# A fitted model's guesses for materials that may not exist (not calculations)

## RhFe2Se3 (P2_1/m, no. 11)
ML-r²SCAN+rVV10 results
modulus of rigidity (G): 17.0 GPa

## junction between Si0.09375Ge0.90625 and ZnS0.125Se0.875 (substrate: GaAs(110))
ML-HSE06 + SOC results
remark: this method failed a lab check
conduction band offset of ZnS0.125Se0.875 with respect to Si0.09375Ge0.90625: 0.02 eV

## CuGaZnAlBa6 (R3m, no. 160)
ML-PBEsol + SOC results
room-temperature resistivity: 141 μΩ-cm

## SnCd2SiP4 (I-4, no. 82), oxygen dopant on a phosphorus site
ML-r²SCAN with HSE06 band edges results
remark: further charges may be stable
(+1/0) defect level above the top of the valence band: 0.92 eV

## junction between MgSe and CdS0.625Te0.375 (substrate: InP(001))
ML-HSE06 + SOC results
remark: this method failed a lab check
valence band offset of MgSe with respect to CdS0.625Te0.375: -1.31 eV

## interface between Os (0001) and anatase-type TiO2 (101)
ML-r²SCAN+rVV10 with HSE06 band edges results
n-type Schottky barrier height: 0.32 eV

## interface between Cu3Au (111) and Y2O3 (110)
ML-r²SCAN+rVV10 with HSE06 band edges results
n-type Schottky barrier height: 2.62 eV

## AlZn2In3Cu6 (Cmme)
ML-DFT (r2SCAN) results
Drude plasma frequency: 6.78 eV

## AgMg3AsO6 (R-3c, no. 167)
ML-hybrid DFT (HSE06) results
estimated band gap Eg: 3.35 eV

## GeYCuTe3 (Cmcm), Cu vacancy, in the growth that favours it most
ML-r²SCAN+rVV10 with HSE06 band edges results
remark: further charges may be stable
formation energy (EF = Eg/2): -0.06 eV

## amorphous 51.9SiO2·40MgO·8.1La2O3
ML-DFT (r2SCAN) results
remark: a learned potential made the glass
formation energy: -3.08 eV atom⁻¹

## In2TeS4 (P4_2/mcm, no. 132)
ML-hybrid DFT (HSE06) results
ε∞: 6.63

## junction between In0.5625Al0.4375P and Hg0.4375Cd0.5625S0.6875Te0.3125 (substrate: ZnTe(001))
ML-HSE06 + SOC results
remark: this method failed a lab check
valence band offset of In0.5625Al0.4375P with respect to Hg0.4375Cd0.5625S0.6875Te0.3125: 0.00 eV

## NiGeO3 (Pna21)
ML-r²SCAN+U, with HSE06's ε∞ results
static εr: 10.1

## YRhB2O6 (P2/c, no. 13), fluorine dopant on an oxygen site, in the growth regime where the defect forms most readily
ML-r²SCAN with HSE06 band edges results
remark: further charges may be stable
formation energy (EF = Eg/2): 1.55 eV

## Sr2Ta2O7 (010)/NaCl (100) interface
ML-r²SCAN+rVV10 with HSE06 band edges results
valence band offset of Sr2Ta2O7 with respect to NaCl: 0.14 eV

## Ga (111)/BiSe2 (100)
ML-r²SCAN+rVV10 with HSE06 band edges results
remark: this method failed a lab check
n-type Schottky barrier height: 0.39 eV

## MgGeO3(10-14) surface (R-3, no. 148), from the bulk band edges
ML-hybrid DFT (HSE06) results
VBM depth below vacuum: 9.15 eV

## PbSiTeO6 (P312)
ML-DFT-PBEsol results
remark: without LO-TO splitting
highest-frequency Γ mode without LO–TO splitting: 745 cm^-1

## InHf2GeS2 (P-4m2)
ML-r²SCAN+rVV10 results
bulk modulus: 116 GPa

## amorphous 49.3Al2O3·31.3TiO2·11.9HfO2·7.5ZrO2
ML-r²SCAN+rVV10 results
remark: a learned potential made the glass
density ρ: 4.16 g/cm^3

## Ti3Si4Ru4Se (Fmmm, no. 69)
ML-DFT (r2SCAN) results
room-temperature resistivity: 94 μΩ-cm

## Hf7Zr8ReO32 (I-42m)
ML-hybrid DFT (HSE06) results
estimated band gap Eg: 3.08 eV

## Tl in Cu at 750 K
ML-DFT (r2SCAN) results
ΔG_seg at grain boundaries: -0.73 eV

## amorphous Si69Ta21Y10 oxide
an ML model of a learned potential results
density ρ: 3.52 g/cm^3

## Ti2Mn4Nb2AlNiPt6 (P-4m2)
ML-DFT (r2SCAN) results
estimated band gap Eg: 0.00 eV

## junction between β-AlGaO3 and β-AlIn0.5Ga0.5O3 (substrate: β-Ga2O3(001))
an ML model of a dielectric-dependent hybrid + SOC results
remark: this method failed a lab check
valence band offset of β-AlGaO3 with respect to β-AlIn0.5Ga0.5O3: -0.17 eV

## Zn5Au4Mg (C2/m, no. 12)
ML-DFT (r2SCAN) results
modulus of rigidity (G): 23.2 GPa

## a-Si0.69Ta0.24Nb0.07O1.818N0.225
ML-DFT (r2SCAN) results
remark: a learned potential made the glass
dielectric constant κ (static): 7.07

## TaNi2Ga/GaN (000-1) metal-semiconductor junction
ML-DFT (r2SCAN) results
interface energy E_int: 1.48 J/m2

## Sb3Ag on top of a-HfO2
ML-DFT (r2SCAN) results
remark: a learned potential made the glass
unrelaxed W_sep: 0.31 J/m2

## junction between GaAs0.375Sb0.625 and In0.25Ga0.75As0.6875Sb0.3125 (substrate: InP(001))
ML-HSE06 + SOC results
remark: this method failed a lab check
conduction band offset of In0.25Ga0.75As0.6875Sb0.3125 with respect to GaAs0.375Sb0.625: -0.32 eV